Estimates, from a fitted model

Columns: ML-estimated Poisson's ratio; ML-estimated highest zone-centre phonon frequency [cm^-1]; ML-estimated melting point [kelvin]
AlH3CN = 0.25, 2910, 556
BaFe2B2 = 0.24, 628, 1558
Ge0.1Ti0.9O2 = 0.31, 850, 1804
TbH3 = 0.23, 1524, 1385
MoC2 = 0.21, 868, 2659
Mo23C6 = 0.30, 583, 2399
AsWF9 = 0.27, 886, 327
Ag2Se0.01O0.99 = 0.45, 547, 1137
BeSn = 0.27, 427, 948
Ni0.98Fe0.02O = 0.28, 438, 2125
TmBr3 = 0.28, 212, 1174
K0.96Na0.04Br = 0.28, 133, 959
ZnNbPd2O2 = 0.34, 549, 1430
Al0.47In0.53N = 0.28, 743, 2045
hexagonal Ti2CTe0.8S0.2 (P63/mmc) = 0.22, 600, 2283
Zr3Pb = 0.33, 201, 1794